Si–B–Zn–O glass (21.6 at.% Si, 10.6 at.% B, 4.4 at.% Zn and 63.4 at.% O) by ML-r2SCAN with HSE06's shift (remark: a learned potential made the glass; this method failed a lab check) -> predicted Tauc gap 6.05 eV
LiCoAsO₄ (Pnma) by ML-r2SCAN+U -> formation energy -1.70 eV/atom
Pt8Cu2Al (C2/m) by ML-r2SCAN -> bulk modulus 239 GPa
AlAs0.0625Sb0.9375/Cd0.125Mg0.875S0.625Se0.375 on ZnSe(110) by ML-HSE06 + spin-orbit coupling (remark: this method failed a lab check) -> electron barrier from the first layer into the second 0.27 eV
V4Fe8Ga3Sn (Pm-3m), (111) surface by ML-r2SCAN -> surface energy 2.19 J/m2
LiSmSe2 (Pban) by ML-r2SCAN -> electronic permittivity by r2SCAN 6.30
film of Co₂MnSi(110) on zirconium trisulfide (001) by ML-r2SCAN+rVV10 with HSE06 band edges (remark: this method failed a lab check) -> electron barrier 0.22 eV
In0.375Ga0.625As0.5625P0.4375/GaAs0.8125P0.1875 on Ge(110) by ML-HSE06 + spin-orbit coupling (remark: this method failed a lab check) -> electron barrier from the first layer into the second 0.10 eV
Ti₄Mn₄Te₃SO₂₄ (P2₁) by ML-HSE06 -> electronic permittivity 4.30
Sc(0001) on V2O5(001) (shcherbinaite structure) by ML-r2SCAN+rVV10 with HSE06 band edges -> electron barrier 0.46 eV
3C-SiC(110)/HfSn interface by ML-r2SCAN with HSE06 band edges (remark: this method failed a lab check) -> electron barrier 0.35 eV
RaSr3Y2O7 (R-3) by ML-r2SCAN and r2SCAN+rVV10 -> static dielectric constant 18.4
Th₂Bi₁₂Te₄S₃ (C2/m), neutral S vacancy, S-rich by ML-r2SCAN+rVV10 -> formation energy 2.79 eV
(010) YMg₇Cu₅ surface (Imm2) by ML-r2SCAN -> surface energy 1.07 J/m2
largely disordered Zr3Ba on amorphous Al2O3 by ML-r2SCAN (remark: a learned potential made the glass) -> unrelaxed work of separation 3.44 J/m²
film of tantalum triselenide (10-1) on magnesium oxide (100) by ML-r2SCAN+rVV10 with HSE06 band edges (remark: this method failed a lab check) -> electron barrier 5.16 eV